Rough figures, taken from calculations and perturbed at random.

As for the vacancy–vacancy complex (V_O–V_O) in sapphire (Al₂O₃), the binding energy (positive if they attract) (v_O(+2) + v_O(+2) → v_O–v_O(+4)) with approximate DFT-r2SCAN comes out at -0.74 eV.
When As_Ge or As_Si at the Si₀.₅Ge₀.₅/Si(001) interface (1.69×10¹⁴ atoms/cm²) (remark: the alloy is an ordered stand-in) is treated with approximate DFT-r2SCAN, the segregation energy (from the interior of Si) is about 0.02 eV.
The transition level above valence band (+8/+7) obtained with approximate DFT-HSE06 for the N–vacancy complex (N_O–V_O) in A-La₂O₃ (remark: the host may rearrange around N_O–v_O(+8); N_O–v_O(+8) may not be converged; N_O–v_O(+7) has rearranged away from the named sites; N_O–v_O(+7) may not be converged; a level of N_O–v_O may be missing) is about 1.00 eV.
Q: What is the approximate HSE06+SOC hole barrier from the first layer into the second for Ge/Cd0.4375Mg0.5625S0.9375Se0.0625 on Ge(110)? A: about 2.3 eV.
The electron barrier from the lower sheet into the upper that approximate r²SCAN+rVV10 with HSE06 band edges assigns to a WTeSe/W₀.₅Mo₀.₅Te₂ van der Waals heterostructure is about -0.04 eV.
The value we adopt for the approximate DFT-r2SCAN vacancy formation energy of Nb-vacancy-assisted migration of Nb-site Ti in Nb is about 3.0 eV.
With the approximate DFT-r2SCAN functional, the segregation energy per defect for a Σ = 11 (113) CSL boundary in iridium with one H atom in each of voids 1 and 2 and Si in place of the tightly packed Ir atom works out to -0.6 eV.
The entry for the N–vacancy complex (N_As–V_As) in AsGa (remark: N_As–v_As can rearrange into a lower defect) records the approximate DFT-HSE06 metastable transition level below conduction band (+1/0) as 0.75 eV.
With approximate r²SCAN with hybrid band edges, the hole barrier for a-Y₀.₆Si₀.₄O₁.₇ on a 4H-SiC substrate (remark: a learned potential made the glass) is about 2.73 eV.
Approximate r²SCAN+rVV10 predicts the work of separation for Ru(0001) on CaO(001) (remark: this method failed a lab check: a work of adhesion's change between two substrates) to be about 1.05 J/m².
What does approximate DFT-r2SCAN give for the metastable transition level above valence band (+5/+4) of the N–Ti complex (N_O–Ti_Hf) in monoclinic HfO₂ (P2₁/c) (remark: the host may rearrange around N_O–Ti_Hf(+5))? -0.1 eV.
